Learned estimates of DFT results for possibly hypothetical materials (not calculations).

compound & space group & functional & average plasma frequency [eV] \\
\hline
tetragonal Zr$_2$ScAs$_2$ & P4/mbm, no. 127 & ML-r2SCAN, from the Fermi surface & 2.45 \\